Estimated by a model fitted to DFT

1. Lu(10-11)/LiPd(10-11) interface: ML-r2SCAN+rVV10 work of separation 2.72 J/m²
2. P-3m1 MgI2(0001) on Fm-3m PbF2(111): ML-r2SCAN+rVV10 work of separation 0.29 J/m²
3. Ra(110)/AuSn(10-11) interface: ML-r2SCAN+rVV10 work of separation 1.78 J/m²
4. P-421c Pd4S(110) on P63/mmc V2GaC(0001): ML-r2SCAN+rVV10 work of separation 4.84 J/m²
5. Im-3m W(100) on C2/m As2Te3(001): ML-r2SCAN+rVV10 (remark: this method failed a lab check: work of separation) work of separation 3.69 J/m²
6. Y(0001)/TaSi2(0001) (C40 type): ML-r2SCAN+rVV10 (remark: this method has passed no lab check, and failed one on pairs that react) work of separation 3.36 J/m²
7. Pd2Si(11-21)/MgAu(110) interface: ML-r2SCAN+rVV10 work of separation 2.35 J/m²
8. I4/mmm WSi2(101) on Im-3m Li(100): ML-r2SCAN+rVV10 work of separation 2.32 J/m²
9. LaPb3(111)/ZrH2(101) interface: ML-r2SCAN+rVV10 work of separation 1.39 J/m²
10. ZrSiSe(001)/SrSnO3(010) interface: ML-r2SCAN+rVV10 (remark: this method failed a lab check: work of separation) work of separation 0.45 J/m²
11. Ag2BaSnS4(001)/BeS(110) interface: ML-r2SCAN+rVV10 work of separation 0.34 J/m²
12. Rh(111)/BaZnOS(010) interface: ML-r2SCAN+rVV10 (remark: this method failed a lab check: work of separation) work of separation 1.59 J/m²
13. HfSi2(001)/Nb(110) interface: ML-r2SCAN+rVV10 work of separation 3.82 J/m²
14. I4/mmm Y2BiO2(103) on Cmmm Ta5B6(111): ML-r2SCAN+rVV10 work of separation 2.28 J/m²
15. Mo3Ga(100)/cubic TaN(100) interface: ML-r2SCAN+rVV10 work of separation 3.35 J/m²
16. YB4(100)/LaSeF(0001) interface: ML-r2SCAN+rVV10 (remark: this method failed a lab check: work of separation) work of separation 2.02 J/m²
17. Ni(111)/ZrSiO4(100) (zircon type): ML-r2SCAN+rVV10 (remark: this method failed a lab check: a work of adhesion's change between two substrates) work of separation 1.14 J/m²
18. Pm-3m ScRh3(100) on Fm-3m HfO2(110): ML-r2SCAN+rVV10 (remark: this method failed a lab check: work of separation) work of separation 1.91 J/m²
19. P63/mmc Ti2AlN(0001) on Pnma PdGe(011): ML-r2SCAN+rVV10 work of separation 3.47 J/m²
20. LaCu2(10-10)/RbSmO2(0001) interface: ML-r2SCAN+rVV10 (remark: this method failed a lab check: work of separation) work of separation 0.45 J/m²
21. Mo5Ge3(101)/IrGe(011) interface: ML-r2SCAN+rVV10 work of separation 3.23 J/m²
22. Nb(110)/V3Si(110) interface: ML-r2SCAN+rVV10 work of separation 4.77 J/m²
23. LaMg2(111)/MoGe2(001) interface: ML-r2SCAN+rVV10 work of separation 2.85 J/m²
24. SnTe(111)/cubic ZnS(111)B interface: ML-r2SCAN+rVV10 work of separation 0.61 J/m²
25. P21/m Pt6Si5(001) on Pnma SnSe(100): ML-r2SCAN+rVV10 (remark: this method failed a lab check: work of separation) work of separation 1.11 J/m²
26. CuAu3(111)/PtSe2(0001) interface: ML-r2SCAN+rVV10 work of separation 0.95 J/m²
27. Pm-3n V3Sb(110) on Fm-3m Pt(110): ML-r2SCAN+rVV10 work of separation 7.07 J/m²
28. Cmcm ZrSi2(001) on Fm-3m PaN(100): ML-r2SCAN+rVV10 work of separation 2.27 J/m²
29. MgPd(111)/YOF(0001) interface: ML-r2SCAN+rVV10 (remark: this method failed a lab check: work of separation) work of separation 0.55 J/m²
30. F-43m BeSe(100) on Cmcm InBr(010): ML-r2SCAN+rVV10 work of separation 0.45 J/m²
31. TaN(11-20) [P-62m]/Ti8C5(01-12) interface: ML-r2SCAN+rVV10 work of separation 2.95 J/m²
32. Al(100)/V2AlC(0001) interface: ML-r2SCAN+rVV10 work of separation 4.17 J/m²